What's the ML-estimated atomic volume Ω of Ba2B6C4O4F? It's 12.23 Å³. What's the ML-estimated atomic volume Ω of Cs3Se4? It's 41.8 Å³.